ML estimates for real and hypothetical materials:

With ML-r²SCAN+rVV10, we obtain for rhombohedral ordered In0.75Ga0.25Se0.125S0.875 [R3m, no. 160] an electron effective mass along c of 0.31 m_0.

Calculations on trigonal Ti2Hf2Li2O9 [P-3c1, no. 165] with ML-DFT (r2SCAN) yield an elastic constant C13 of 77 GPa.

Calculations on V5Mo4Pd [P4/mmm] with ML-DFT (r2SCAN) yield a B/G ratio of 3.51.

Calculations on tetragonal AlB3O6 [I41md, no. 109] (300 K) with ML-DFT (r2SCAN) yield a wave-like tunneling share of κL in percent of 5.6.